Properties predicted by machine learning (not calculations):

formula, space group, system, functional, remark, result
Cd3MgS4, "P-43m, cubic", "interstitial Mg (Mg_i) diffusion, ion charge: 2, path: the easiest", ML-HSE06 on a learned potential's paths, -, activation energy for migration 1.14 eV
Sn3Ag2Ca, "Immm, orthorhombic", -, ML-r2SCAN meta-GGA, -, plasma frequency ωp 4.52 eV
YMo2Ge2, I4/mmm, -, ML-r2SCAN meta-GGA, -, plasma frequency ωp 3.91 eV
trigonal tellurium (10-10)/tetragonal digallium pentatelluride (100) heterostructure, -, -, ML-r²SCAN+rVV10 with HSE06 band edges, -, barrier height for holes going from Te to Ga2Te5 1.04 eV
Y4Si2O7S3, "I41/amd, tetragonal", Sc_Y center, ML-r²SCAN with HSE06 band edges, further charges may be stable, (0/-) CTL above the VBM 3.22 eV
C2/m BiSe2(100) on F-43m GaAs(110), -, -, ML-r²SCAN+rVV10 with HSE06 band edges, -, barrier height for holes going from BiSe2 to GaAs -0.29 eV
Cs2NaYF6, Fm-3m, -, ML-evGW0, -, predicted band gap Eg 11.26 eV
Pt2Ga3 on a Cd2SeTe (001) substrate, -, -, ML-r2SCAN meta-GGA, -, specific interfacial energy 0.73 J m⁻²
Hf5P2Te4 bilayer, -, -, ML-r²SCAN+rVV10, this method failed a lab check, work of adhesion 0.379 J m⁻²
Ag3Li4FrF14, "Pc, monoclinic", -, ML-r2SCAN meta-GGA, -, valence-band hole effective mass 14.8 m_0
YCuSe4, P212121, -, ML-DD-r²SCANH with spin-orbit coupling, -, predicted band gap Eg 1.20 eV
calcium zirconate, "P4mm, tetragonal", V_O center, ML-DD-RSH-CAM, further charges may be stable, (+/0) CTL above the VBM 5.36 eV
ZnCuPdNi(111) surface, "F-43m, cubic", -, ML-r2SCAN meta-GGA, -, E_surf 1.78 J m⁻²
Co3C, P-6m2, -, ML-PBEsol with spin–orbit coupling, -, electrical resistivity at 300 K 21.5 μΩ-cm
amorphous Ca0.7Al0.3O1.15 in contact with germanium, -, -, ML-r²SCAN with hybrid band edges, a learned potential made the glass; this method failed a lab check, "conduction band offset (CBO, Ca0.7Al0.3O1.15 relative to Ge) 2.50 eV"
non-crystalline B22Co47P31, -, -, ML-r2SCAN meta-GGA, a learned potential made the glass, ρ 6.33 g cm⁻³
GdBaSi4N7, "P63mc, hexagonal", -, ML-r2SCAN meta-GGA, without LO-TO splitting, highest Γ-point phonon frequency 1062 1/cm
Co2NbAl, I4/mmm, (101) surface, ML-r2SCAN meta-GGA, -, E_vac − EF 4.54 eV
interface of barium titanate with yttrium scandate on KTaO3(001), -, -, an ML model of a dielectric-dependent hybrid with spin–orbit coupling, this method failed a lab check, barrier height for electrons going from BaTiO3 to YScO3 3.19 eV
Ni2AuGa, Fmmm, -, ML-r2SCAN meta-GGA, -, heat of formation -0.19 eV per atom
interface of silver antimonate with potassium tantalate on K0.5Na0.5NbO3(001), -, -, an ML model of a dielectric-dependent hybrid with spin–orbit coupling, this method failed a lab check, barrier height for holes going from AgSbO3 to KTaO3 0.82 eV
VIr3 on AlGaN2(0001), -, -, ML-r2SCAN meta-GGA, -, specific interfacial energy 1.95 J m⁻²
tetragonal tribarium silicate (001)/cubic zinc gallate (100) heterostructure, -, -, ML-r²SCAN+rVV10 with HSE06 band edges, -, barrier height for holes going from Ba3SiO5 to ZnGa2O4 2.34 eV
SnCuTi2ZrO9, "C2/c, monoclinic", -, ML-r2SCAN meta-GGA, without LO-TO splitting, highest Γ-point phonon frequency 757 1/cm